Estimates, from a fitted model

Columns: ML-estimated band gap [electron volts]; ML-estimated fusion temperature [kelvins]
KTi0.2Te0.8VO5: 2.62 1000
Na<sub>2</sub>GeAs<sub>2</sub>Se<sub>4.8</sub>O<sub>1.2</sub> [P-3]: 1.93 690
Gd(InTe2)3: 0.70 1000
CoZn<sub>4</sub>Te<sub>5</sub>: 1.63 1300
Cu<sub>4</sub>Ge<sub>6</sub>Mn<sub>3</sub>S<sub>20</sub>W<sub>2</sub>: 1.54 1100
Cd<sub>0.99</sub>Ga<sub>0.01</sub>P<sub>0.01</sub>Se<sub>0.99</sub>: 1.77 1500
CsBa<sub>0.78</sub>Te<sub>0.22</sub>I<sub>3</sub>: 2.75 870
Li4Mg(GeTe3)2: 1.40 910
AuHfS<sub>2</sub>: 1.72 1600
NdClS [P4/nmm]: 2.81 1600
Sr<sub>3</sub>Ga<sub>2</sub>S<sub>7</sub>: 3.06 1300
Rb2SnGeBr6: 2.09 620
Pr<sub>2</sub>Cd<sub>2</sub>GeO<sub>7</sub> [P-42<sub>1</sub>m]: 3.58 1700
HoYO<sub>3</sub>: 5.82 2500
In<sub>0.1</sub>Ga<sub>0.9</sub>P: 2.24 1500
Ba2.7Be0.3Tb2P4S16: 3.33 1300